Surrogate-model predictions

Crystal & Theory & Remark & Interfacial work of separation [J/m^2] \\
\hline
TiSe2(0001) [P-3m1] grown on MgB9N(0001) [R-3m] & surrogate r²SCAN+rVV10 & this method failed a lab check: work of separation & 0.84 \\
Nb2O5(100) [C2/c] grown on RhF3(01-12) [R-3c] & surrogate r²SCAN+rVV10 & - & 1.36 \\
Ir(100) [Fm-3m] grown on KI(110) [Fm-3m] & surrogate r²SCAN+rVV10 & this method failed a lab check: work of separation & 0.78 \\
Pm-3m ScRh3(111) on P63/mmc AgCoO2(0001) & surrogate r²SCAN+rVV10 & this method failed a lab check: work of separation & 2.73 \\
Ge2ON2(110) [Cmc21] grown on HfO2(011) [Pbca] & surrogate r²SCAN+rVV10 & - & 2.36 \\
Pm-3m Ni3Si(100) on Fd-3m LaRu2(100) & surrogate r²SCAN+rVV10 & - & 3.82 \\
RhTe(10-10) [P63/mmc] grown on Nb3S4(10-10) [P63/m] & surrogate r²SCAN+rVV10 & - & 1.2 \\
La(001) on top of WSi-terminated W5Si3(110) (W5Si3 structure) & surrogate r²SCAN+rVV10 & this method has passed no lab check, and failed one on pairs that react & 3.02 \\